Surrogate-model predictions

{"formula": "Cmc21 MoP2(021) on Cmmm Ta5B6(010)", "xc": "surrogate r²SCAN+rVV10", "W_sep [J/m2]": 3.9}
{"formula": "Pm-3m Pd3Sn(111) on Pnna BiNbO4(010)", "xc": "surrogate r²SCAN+rVV10", "remark": "this method failed a lab check: work of separation", "W_sep [J/m2]": 0.8}
{"formula": "cubic Na2S(111) covered by orthorhombic ZrGeTe4(010)", "xc": "surrogate r²SCAN+rVV10", "W_sep [J/m2]": 0.2}
{"formula": "Ta(110) on Si-ended Mo5Si3(110) (W5Si3 structure)", "xc": "surrogate r²SCAN+rVV10", "remark": "this method has passed no lab check, and failed one on pairs that react", "W_sep [J/m2]": 4.5}
{"formula": "orthorhombic Sr3As4(110) covered by cubic KZnF3(100)", "xc": "surrogate r²SCAN+rVV10", "W_sep [J/m2]": 1.2}
{"formula": "orthorhombic Sr2Si(001) covered by face-centered cubic Pt(110)", "xc": "surrogate r²SCAN+rVV10", "remark": "this method failed a lab check: work of separation", "W_sep [J/m2]": 3.3}
{"formula": "hexagonal ZrB2(0001) covered by L12-ordered CuAu3(111)", "xc": "surrogate r²SCAN+rVV10", "W_sep [J/m2]": 3.9}
{"formula": "Ti(0001) on a LiCl(001) substrate", "xc": "surrogate r²SCAN+rVV10", "remark": "this method failed a lab check: a work of adhesion's change between two substrates", "W_sep [J/m2]": 0.6}
{"formula": "monoclinic La2SiO5(100) covered by hexagonal MgTe(10-10)", "xc": "surrogate r²SCAN+rVV10", "W_sep [J/m2]": 1.1}
{"formula": "cubic GaSb(110) covered by hexagonal SrAs(10-10)", "xc": "surrogate r²SCAN+rVV10", "W_sep [J/m2]": 1}
{"formula": "Ti(0001) on a Mo-terminated SrMoO3(001) substrate", "xc": "surrogate r²SCAN+rVV10", "remark": "this method has passed no lab check, and failed one on pairs that react", "W_sep [J/m2]": 4.1}
{"formula": "hexagonal MnSb(10-10) covered by CrB-type NiB(111)", "xc": "surrogate r²SCAN+rVV10", "W_sep [J/m2]": 1.9}
{"formula": "Fe2P-type Pd2Si(10-10) covered by trigonal NiTe2(0001)", "xc": "surrogate r²SCAN+rVV10", "W_sep [J/m2]": 1.6}
{"formula": "tetragonal LaOCl(001) covered by trigonal TiS2(0001)", "xc": "surrogate r²SCAN+rVV10", "W_sep [J/m2]": 0.3}
{"formula": "Fm-3m NiSi2(110) on R-3m Bi3Se4(0001)", "xc": "surrogate r²SCAN+rVV10", "W_sep [J/m2]": 0.4}
{"formula": "sulvanite-type Cu3TaTe4(110) covered by orthorhombic Sc2S3(001)", "xc": "surrogate r²SCAN+rVV10", "W_sep [J/m2]": 0.5}
{"formula": "P63/mcm Hf5Ge3(10-10) on I4/mcm V5Si3(110)", "xc": "surrogate r²SCAN+rVV10", "W_sep [J/m2]": 4.2}
{"formula": "half-Heusler LiAlGe(110) covered by orthorhombic CaZrO3(010)", "xc": "surrogate r²SCAN+rVV10", "W_sep [J/m2]": 1.1}
{"formula": "P63/mmc Os(10-11) on Pnma HfSi(210)", "xc": "surrogate r²SCAN+rVV10", "W_sep [J/m2]": 5.3}
{"formula": "hexagonal YCuO2(11-20) covered by cubic SrTl(110)", "xc": "surrogate r²SCAN+rVV10", "remark": "this method failed a lab check: work of separation", "W_sep [J/m2]": 1}
{"formula": "tetragonal Nb3Si2(100) covered by cubic TaC(100)", "xc": "surrogate r²SCAN+rVV10", "W_sep [J/m2]": 3.1}
{"formula": "B1 KF(100) covered by palmierite-type Ba3V2O8(01-12)", "xc": "surrogate r²SCAN+rVV10", "W_sep [J/m2]": 0.4}
{"formula": "cubic Cu3NbS4(100) covered by hexagonal YCu5(10-10)", "xc": "surrogate r²SCAN+rVV10", "remark": "this method failed a lab check: work of separation", "W_sep [J/m2]": 2}
{"formula": "Fm-3m La(100) on Pmc21 AlGaN2(010) [wurtzite (10-10)]", "xc": "surrogate r²SCAN+rVV10", "remark": "this method failed a lab check: work of separation", "W_sep [J/m2]": 2.5}
{"formula": "Ce(001) on B-ended ReB2(0001) (rhenium diboride structure)", "xc": "surrogate r²SCAN+rVV10", "remark": "this method has passed no lab check, and failed one on pairs that react", "W_sep [J/m2]": 3.8}
{"formula": "P213 PdGa(110) on P63/mmc Re(10-11)", "xc": "surrogate r²SCAN+rVV10", "W_sep [J/m2]": 3.9}
{"formula": "cubic Pd16S7(110) covered by tetragonal Nb3B2(110)", "xc": "surrogate r²SCAN+rVV10", "W_sep [J/m2]": 4.3}
{"formula": "cubic BeSe(110) covered by orthorhombic YAlO3(100)", "xc": "surrogate r²SCAN+rVV10", "W_sep [J/m2]": 1.9}
{"formula": "Amm2 BaTiO3(010) on P42/mnm Bi2MgO6(110)", "xc": "surrogate r²SCAN+rVV10", "W_sep [J/m2]": 1.6}
{"formula": "orthorhombic BaCl2(001) covered by orthorhombic RuSb2(110)", "xc": "surrogate r²SCAN+rVV10", "W_sep [J/m2]": 0.3}
{"formula": "Pm-3m CuAu3(100) on P63/mmc C(0001)", "xc": "surrogate r²SCAN+rVV10", "W_sep [J/m2]": 0.5}
{"formula": "Fm-3m CoSi2(111) on Pm-3n V3Si(111)", "xc": "surrogate r²SCAN+rVV10", "W_sep [J/m2]": 5.1}